A machine-learned model estimated all of the following values to approximate the stated functional; they are not calculations or measurements. Some random noise has been added.

ML-predicted r2SCAN+rVV10 predicts the relaxed work of separation for Ru(0001) on SiO2(101) (α-cristobalite structure) with Al at 0.42 monolayer coverage trapped beneath the film (remark: this method failed a lab check: a work of adhesion's change between two substrates) to be about 0.4 J/m².
Here the work of adhesion (energy per area to part the interface into relaxed surfaces, leaving the impurity where the energy is lower) for TiAl(101) on Pd-ended PdCoO2(0001) (delafossite structure) with 5.8 atoms/nm² of C where the two meet (remark: not checked against measurements) is given by ML-predicted r2SCAN as 3.92 J/m².
In this work, the relaxed work of separation (cost per unit area of detaching the film, with the impurity on the more favourable face) for Bi(0001) deposited over a sheet density of 1.3e15 Cl atoms per cm² on ZrO2(101) (tetragonal zirconia structure) (remark: this method failed a lab check: a work of adhesion's change between two substrates) at the ML-predicted r2SCAN+rVV10 level is 0.2 J/m².
The ML-predicted r2SCAN+rVV10 relaxed work of adhesion for Sn(100) bonded to Ti-ended Ti5Si3(0001) (Mn5Si3 structure) with 1.25 ML of Ti in between (remark: this method has passed no lab check, and failed one on pairs that react) is about 2.8 J/m².
We report the ML-predicted r2SCAN+rVV10 film-substrate work of separation (including relaxation, with the impurity remaining on the surface where it is more stable) for TaN(10-10) (tungsten carbide structure) coated with Ru(0001), with 8.3e14 Al atoms per square centimetre at the boundary (remark: this method has passed no lab check, and failed one on pairs that react) as 3.23 J/m2.
For the Sr(111)/N-ended Ta2N(-12-11) (ε-Fe2N structure) stack with a sheet density of 2.0e14 C atoms per cm² between the layers (remark: not checked against measurements), the relaxed work of adhesion expected from ML-predicted r2SCAN is 2.0 J/m2.
The work of separation (relaxed separated slabs minus the joined interface, per unit area, with the impurity on its preferred side) obtained with ML-predicted r2SCAN+rVV10 for IrO2(110) (rutile structure) covered first with S at 8.8 atoms per nm² and then with Ir(001) (remark: this method has passed no lab check, and failed one on pairs that react) is about 0.9 J/m².
The short answer is that the ML-predicted r2SCAN+rVV10 work of separation for W(110) deposited over O at 0.14 monolayer coverage on Ta-ended tungsten carbide-type TaN(0001) (remark: this method has passed no lab check, and failed one on pairs that react) is 5.5 J/m2.
The work of separation (relaxed separated slabs minus the joined interface, per unit area, with the impurity on its preferred side) for baddeleyite-type HfO2(-111) covered first with a sheet density of 9.2e14 C atoms per cm² and then with Cu(111) (remark: this method failed a lab check: a work of adhesion's change between two substrates), according to ML-predicted r2SCAN+rVV10, is about 0.5 J/m².
Entry for Nb(110) deposited over 0.80 ML of N on ZrO2(100) (polar orthorhombic hafnia structure) (remark: this method failed a lab check: a work of adhesion's change between two substrates): ML-predicted r2SCAN+rVV10 relaxed work of adhesion = 2.44 J/m2.
